Machine-learning estimates for real and hypothetical materials (not simulated directly)

Ga3RhCa [Pm-3m]
functional: ML-r2SCAN meta-GGA
solar absorptance α_s (opaque): 44.0 %

Ag2InAlBa [Pm]
functional: ML-r2SCAN meta-GGA
solar absorptance α_s (opaque): 36.7 %